crystal  space group  case  theory  result
Ag2HgGeS4  I-4  at 300 K  ML-r²SCAN  phonon thermal conductivity of the isotopically pure crystal 0.313 W/m-K
In4S9Sb2  P-3c1  temp. 300 K  ML-r²SCAN  phonon thermal conductivity of the isotopically pure crystal 1.19 W/m-K
Ag2La2O2SSe  P4mm  temperature: 300  ML-r²SCAN  isotopically pure average lattice thermal conductivity at 300 K (r2SCAN, BTE) 1.57 W/m-K
AsCd  Pbca  temp. 300 K  ML-r²SCAN  phonon thermal conductivity of the isotopically pure crystal 1.81 W/m-K
HfMg4N4  P-1  temp. 300 K  ML-r²SCAN  phonon thermal conductivity of the isotopically pure crystal 7.8 W/m-K
BaCaClIO12Tl2  P-1  temp. 300 K  ML-r²SCAN  phonon thermal conductivity of the isotopically pure crystal 1.27 W/m-K
MgP2Sn  I-42d  temp. 300 K  ML-r²SCAN  phonon thermal conductivity of the isotopically pure crystal 21.0 W/m-K
CsTe2Tl  I4/mcm  temp. 300 K  ML-r2SCAN+rVV10  phonon thermal conductivity of the isotopically pure crystal 0.82 W/m-K